Machine-learning estimates, not calculations

ML-HSE06 gives the -1 state of mobile interstitial P in wurtzite ZnO a migration barrier of 1.17 eV.

surrogate HSE06 gives a Li atom at an interstitial site beside Sb at a Ge site in germanium (remark: shallow levels aren't counted) a +2/0 level relative to the VBM of 0.64 eV.

ML-HSE06 predicts that Al substituting for Si paired with Cl on the C site in 3C-SiC has a binding energy of the 0 complex of 1.37 eV.

ML-HSE06 gives a nearest-neighbor pair of a hydrogen interstitial and phosphorus on the oxygen site in β-Ga2O3 in C2/m (remark: shallow levels aren't counted) a +2/0 thermodynamic level (from VBM) of 2.06 eV.

surrogate HSE06 gives B on Ti's site next to Sn on Ti's site in anatase TiO2 (remark: shallow levels aren't counted) a E(0/-1) − E_VBM of 0.95 eV.

surrogate HSE06 gives the V_Se defect and substitutional Si on the W site side by side in bulk 2H-WSe2 (remark: shallow levels aren't counted) a transition level for 0/-1 relative to the VBM of 0.28 eV.

surrogate HSE06 predicts that one Se atom in place of a host O atom paired with N occupying one O site at nearest-neighbour distance in monoclinic HfO2 in P21/c has a binding energy (positive if they attract) (N_O(+3) + Se_O(+2) → N_O–Se_O(+5)) of 1.35 eV.

estimated HSE06 gives the first-neighbour pair formed by substitutional N on the Si site and an extra Na atom between lattice sites in SiGe, ordered as zinc blende (the real alloy is random) a complex binding energy, N_Si(-1) + Na_i(+1) → N_Si–Na_i(0) of 0.94 eV.

ML-estimated HSE06 predicts that a complex of interstitial fluorine and a manganese atom at an interstitial site in monoclinic ZrO2 has a complex binding energy, F_i(0) + Mn_i(+4) → F_i–Mn_i(+4) of 0.23 eV.

ML-predicted HSE06 predicts that a complex of an arsenic atom occupying a nitrogen site and calcium substituting for aluminum in wurtzite AlN has an energy released by the reaction As_N(+1) + Ca_Al(-1) → As_N–Ca_Al(0) of 0.82 eV.

ML-predicted HSE06 predicts that the Ni_La-Zr_La complex in hexagonal La2O3 (remark: shallow levels aren't counted) has a transition level above valence band (0/-1) of 4.07 eV.

ML-estimated HSE06 gives Zn at a site normally held by Hf next to P occupying one Si site in HfSiO4 in I41/amd a binding energy (positive if they attract) (P_Si(+1) + Zn_Hf(0) → P_Si–Zn_Hf(+1)) of 0.36 eV.

estimated HSE06 predicts that the K_In substitutional defect in the first coordination shell of the Ni interstitial in bixbyite In2O3 in Ia-3 has a complex binding energy with E_F at mid-gap of 2.12 eV.

ML-HSE06 predicts that a Re_Ga substitution beside an Al_Ga substitution in wurtzite GaN in P63mc (remark: shallow levels aren't counted) has a transition level above valence band (+3/+2) of 0.62 eV.

ML-estimated HSE06 predicts that Cl substituting for O immediately neighbouring Hf occupying one Y site in cubic Y2O3 in Ia-3 has a binding energy for all-neutral constituents of 0.74 eV.

ML-HSE06 predicts that the 1NN complex of interstitial Cl with Ta occupying one Ga site in zinc-blende GaAs in F-43m (remark: shallow levels aren't counted) has a +1/0 level below the conduction band minimum of 0.53 eV.

ML-HSE06 predicts that the nearest-neighbour configuration of the Cl interstitial and interstitial Ni in C in Fd-3m has an association energy for Cl_i(-1) + Ni_i(-1) → Cl_i–Ni_i(-2) of 1.56 eV.

estimated r2SCAN predicts that Cl on interstitial sites in charge state +3 in rock-salt MgO has a migration enthalpy of 1.55 eV.

estimated HSE06 predicts that the S_O-Zn_Hf complex in HfZrO4 in Pc (an ordered alloy) (remark: shallow levels aren't counted) has a ε(-2/-4) above the valence band maximum of 5.51 eV.

ML-predicted HSE06 gives the nearest-neighbour configuration of substitutional Mg on the Al site and one P atom in place of a host Al atom in α-Al2O3 in R-3c (remark: shallow levels aren't counted) a E(+2/+1) − E_VBM of 0.02 eV.

ML-predicted HSE06 predicts that a complex of the Li_In substitutional defect and Si at a site normally held by Zn at nearest-neighbour separation in InGaZnO4 in P2/m (an ordered alloy) has a fixed-charge binding energy for Li_In(-1) + Si_Zn(+2) → Li_In–Si_Zn(+1) of 0.88 eV.

estimated HSE06 gives H migration by the interstitial mechanism in GeO2 in P3121 (α-quartz, charge -1) a rate-limiting migration barrier of 0.77 eV.

surrogate HSE06 gives Ge occupying one Si site next to interstitial C in α-quartz SiO2 in P3221 a neutral-state association energy of 0.55 eV.

ML-HSE06 predicts that the Ca-on-La substitution directly beside the Ta_Al substitutional defect in rhombohedral perovskite LaAlO3 has an association energy for Ca_La(-1) + Ta_Al(0) → Ca_La–Ta_Al(-1) of 0.18 eV.